## AcSiTe3 in P21/c
ML-DD-r2SCANH with spin-orbit coupling results
predicted band gap: 2.21 eV

## Y2MnBSe2O3 in #14
ML-DD-RSH-CAM with spin-orbit coupling results
predicted band gap: 2.61 eV

## LiCaAs in #129
ML-GW (G0W0 from r2SCAN) results
predicted band gap: 2.15 eV

## Ba2CaNpO6 in Cmc21
ML-hybrid DFT (HSE06) results
predicted band gap: 4.02 eV

## Ba7SrCa7Te17 in #6
ML-hybrid DFT (HSE06) results
predicted band gap: 0.80 eV

## Mn2PdAgH4 in #121
ML-hybrid DFT (HSE06) results
predicted band gap: 0.10 eV

## V2MoTcNiAlB4 in Pmm2
ML-hybrid DFT (HSE06) results
predicted band gap: 0.00 eV

## Ca2SnGeTe4 in #65
ML-hybrid DFT (HSE06) results
predicted band gap: 1.05 eV

## Rb2ZrBr4F2 in P-6
ML-hybrid DFT (HSE06) results
predicted band gap: 4.27 eV

## C5H10N2O6 in #4
ML-hybrid DFT (HSE06) results
predicted band gap: 5.95 eV

## Tl2Si4O9 in #176
ML-hybrid DFT (HSE06) results
predicted band gap: 4.35 eV

## Al2Ga4Te6S3 in #64
ML-hybrid DFT (HSE06) results
predicted band gap: 1.94 eV

## C16H20Cl2RhMnN6O2 in #2
ML-hybrid DFT (HSE06) results
predicted band gap: 3.19 eV

## SrCaTaBeAlO7 in #13
ML-HSE06+D3 results
predicted band gap: 5.56 eV

## CaYNaSe3 in #12
ML-hybrid DFT (HSE06) results
predicted band gap: 2.51 eV

## Li3Y2BiTe6 in #12
ML-hybrid DFT (HSE06) results
predicted band gap: 2.15 eV

## La5GaTe4 in I4/m
ML-hybrid DFT (HSE06) results
predicted band gap: 0.00 eV

## K2Ba7Na7Al8Cl42F5 in #14
ML-hybrid DFT (HSE06) results
predicted band gap: 6.62 eV

## CuNb3O8 in #14
ML-hybrid DFT (HSE06) results
predicted band gap: 1.73 eV

## Ca3BiP in #59
ML-hybrid DFT (HSE06) results
predicted band gap: 1.15 eV

## BaPtF4 in #140
ML-hybrid DFT (HSE06) results
predicted band gap: 3.94 eV

## MgSn2Sb2 in #164
ML-hybrid DFT (HSE06) results
predicted band gap: 0.00 eV

## BaRhAu2B in #107
ML-hybrid DFT (HSE06) results
predicted band gap: 0.00 eV

## Er4Nb2Ga2Te5 in C2/m
ML-hybrid DFT (HSE06) results
remark: 4f levels left out
predicted band gap: 0.00 eV